These calculated values have been blurred a little, so none is exact.

In the approximate DFT-r2SCAN description of Cl in Ta at 900 K, the segregation energy at the deepest site is about -3.03 eV.
Modelling Ba in Mo at 650 K with approximate DFT-r2SCAN, one finds that the segregation energy at the deepest site is -3.08 eV.
For Mg in the Ti matrix (T = 900 K), approximate DFT-r2SCAN gives the segregation energy at the deepest site as about -0.4 eV.
For a system consisting of Cu in the Au matrix (T = 400 K), the approximate DFT-r2SCAN segregation energy at the deepest site is about 0.27 eV.
Checked the approximate DFT-r2SCAN segregation energy at the deepest site for Ru in Au at 750 K and got about 0.1 eV.
